Estimated by a model fitted to DFT

Calculations on a vanadium interstitial complexed with an O monovacancy in monoclinic HfO2 (space group P21/c) with estimated DFT-HSE06 yield an association energy (V_{O}^{-1} + vanadium_{i}^{-1} → (V_{O}-vanadium_{i})^{-2}, energy released on pairing) of 1.54 eV.

Calculations on Mg on Si's site next to Si on C's site in 4H-SiC (space group P63mc) with ML-estimated DFT-HSE06 yield an association energy (Mg_{Si}^{-2} + Si_{C}^{0} → (Mg_{Si}-Si_{C})^{-2}, energy released on pairing) of -0.3 eV.